# Estimates from a network trained on simulations (not calculations)

* Ca<sub>4</sub>Ga<sub>5</sub>Ag<sub>2</sub>Sn<sub>2</sub> (space group #139): ML-r2SCAN visible light transmittance of a 10 nm film 20.4 %
* Li3In2GaSe6 (space group C2): ML-r2SCAN+rVV10 and r2SCAN electron Fröhlich parameter α<sub>e</sub> 0.73
* YPd2Bi (space group P4/mmm): ML-r2SCAN+rVV10 intensity reflection coefficient at 450 nm 45.6 %
* Sc<sub>2</sub>Hf<sub>2</sub>O<sub>7</sub> (space group #227): ML-HSE06 average volume per atom 11.7 Å3/atom